ML estimates for possibly hypothetical materials (not simulated directly).

Calculations on amorphous Ba0.71Zr0.29 (ρ = 2.236 g/cm³) with ML-r2SCAN (remark: a learned potential made the glass) yield a static dielectric constant of 15.2.